# Machine-learning estimates for known or invented materials (not first-principles results)

LaZn on AlGaN2(0001)
functional: ML-r2SCAN with HSE06 band edges
remark: this method failed a lab check
electron barrier: 0.9 eV